Output of a DFT surrogate for known or invented materials (not calculations).

When a (001) slab of K2 O4 U1 in I4/mmm is calculated with ML-r²SCAN+rVV10, the ionization potential (IP) is 4.15 eV. When Al1 Sc3 Sn2 in P6/mmm is calculated with ML-r2SCAN, the B0 is 76 GPa. We ran an ML model of the study of a defect (r²SCAN+rVV10, against HSE06's band edges) on a substitutional O impurity at the As site (OAs) in Al2 As1 Bi1 in I-42d (remark: further charges may be stable) and found that its formation energy of the defect with the Fermi level at mid-gap, under growth conditions that favour it is 2.93 eV. When a film of Fe3Bi on a-HfO2 is calculated with ML-r2SCAN (remark: a learned potential made the glass), the work of separation W_sep without relaxation is 0.24 J/m^2. When a potassium fluoride (100)/tungsten diselenide (0001) heterostructure is calculated with ML-r²SCAN+rVV10 with HSE06 band edges, the Ev(KF) - Ev(WSe2) is -2.94 eV. When the CaAg(001)/molybdenum trioxide (100) interface is calculated with ML-r²SCAN+rVV10 (remark: this method failed a lab check), the work of separation is 2.76 J/m^2. When the a-SiO2/a-HfO2 heterostructure with a ternary oxide interlayer of 50 cation% Ge and 50 cation% U at a cation sheet density of 3.6×10¹⁴ cm⁻² is calculated with ML-r2SCAN (remark: a learned potential made the glass; this method failed a lab check; the HfO2 is largely crystalline), the change in threshold voltage is -0.202 V. We ran ML-r²SCAN+rVV10 on a learned potential's paths on migration of the Cs interstitial in Cs1 F1 Se2 Th1 in P21/m (ion charge: 1, path: the easiest) and found that its diffusion barrier is 0.20 eV. When the (001) surface of Cu3(PO4)2 in P-1 (from the bulk band edges) is calculated with ML-HSE06, the ionization potential (IP) is 8.10 eV. When Sc in the Cu matrix (T = 800 K) is calculated with ML-r2SCAN, the free energy of grain boundary segregation is -0.79 eV. We ran ML-r²SCAN+U on Al1 Nb1 O6 Pt1 in Cmcm and found that its effective hole mass is 2.04 mₑ. When silver gallium sulfide (110) with a BaMoO3(110) overlayer is calculated with ML-r²SCAN+rVV10 with HSE06 band edges (remark: this method failed a lab check), the n-type Schottky barrier is 0.54 eV. When Y4Ta2O11 in R3m is calculated with ML-HSE06 (remark: without LO-TO splitting), the highest Γ-point phonon frequency is 856 cm^-1. When Ni2GaO4 in Fd-3m is calculated with ML-r²SCAN, quasi-harmonic to first order, the r2SCAN-calculated average linear thermal expansivity at room temperature is 5.8 ×10⁻⁶ K⁻¹. We ran ML-r2SCAN on Ge1 Hg2 O4 in R-3 (temp. 300 K) and found that its lattice thermal conductivity without isotope scattering is 1.21 W m-1 K-1. We ran ML-r²SCAN+rVV10 on bilayer CrAgP2Te6 (remark: this method failed a lab check) and found that its work of separation is 0.292 J/m^2. When Hf5Sn3 deposited on AlGaN2(0001) is calculated with ML-r2SCAN, the specific interfacial energy is 0.39 J/m^2. When amorphous As–Te–S (16 at.% As, 19 at.% Te and 65 at.% S) is calculated with ML-r²SCAN with HSE06's shift (remark: a learned potential made the glass; this method failed a lab check), the predicted Tauc optical gap is 1.31 eV. We ran ML-r²SCAN+rVV10 on the lithium bromide (100)/molybdenum(100) interface (remark: this method failed a lab check) and found that its work of separation is 0.95 J/m^2. When Al3 Ga1 S6 in P-1 is calculated with ML-r2SCAN, the electron effective mass m* is 0.59 mₑ. We ran ML-r2SCAN on amorphous Al-Si-Y-Ca-O-N (cation ratio Al:Si:Y:Ca = 59:20:14:7, N/(N+O) = 0.35) (remark: a learned potential made the glass) and found that its dielectric constant κ (static) is 10.6. When In3 La9 O18 Rb2 Se5 in Cmc21 is calculated with ML-HSE06, the predicted band gap is 2.34 eV. We ran ML-HSEsol on S5 Sb2 Zn2 in R-3m and found that its predicted band gap is 0.97 eV. When amorphous GeHfTaOx (Ge:Hf:Ta = 36:35:29) is calculated with ML-r2SCAN (remark: a learned potential made the glass), the dielectric constant κ (static) is 12.8.